Surrogate-model predictions

Formula; Method; Remark; Work of separation [J/m²]
P42/mnm ZnF2(101) on Fm-3m LiF(100); ML-estimated r2SCAN+rVV10; -; 0.54
Zr2InN(0001)/MgAl2C2(0001); ML-estimated r2SCAN+rVV10; this method failed a lab check: work of separation; 3.5
NiSi(111)/Cu2GeTe3(010); ML-estimated r2SCAN+rVV10; -; 1.7
Pm-3m FeCo(110) on P31c Si3N4(10-10); ML-estimated r2SCAN+rVV10; this method failed a lab check: work of separation; 2.75
Pt(100)/Bi2O2Te(112); ML-estimated r2SCAN+rVV10; this method failed a lab check: work of separation; 2.24
TiPtGe(110)/ZnRh2O4(110); ML-estimated r2SCAN+rVV10; -; 4.23
PdAs2(111)/WSe2(0001); ML-estimated r2SCAN+rVV10; this method failed a lab check: work of separation; 0.68
P63/mmc MnBi(10-10) on P63/mmc Zr(10-11); ML-estimated r2SCAN+rVV10; -; 2.44
LaCuO2(01-12)/CaH2(011); ML-estimated r2SCAN+rVV10; -; 1.18
cubic TaN(100)/CaTi2O4(021); ML-estimated r2SCAN+rVV10; -; 3.02
VTc(110)/Ba3V2O8(0001); ML-estimated r2SCAN+rVV10; this method failed a lab check: work of separation; 0.48
Fddd TiSi2(001) on Pm-3m FeNi3(100); ML-estimated r2SCAN+rVV10; -; 5.17
YGe(010)/ZrGe(001); ML-estimated r2SCAN+rVV10; -; 2.11
Bi12SiO20(100)/Ba2OTe(001); ML-estimated r2SCAN+rVV10; -; 0.64
Ba2PdF6(100)/AgLaOS(001); ML-estimated r2SCAN+rVV10; -; 0.58
Pnma MoGe2(001) on Fm-3m Co2MnGa(110); ML-estimated r2SCAN+rVV10; -; 3.41